# Output of a DFT surrogate (not calculations)

La2Sc2Ge4Pd7 (space group #69) by ML-DFT (r2SCAN) => plasma frequency along the direction where it is highest 3.45 eV
SrCrAgF6 (space group #102) by ML-DFT (r2SCAN) => m_e*[001] 1.40 m₀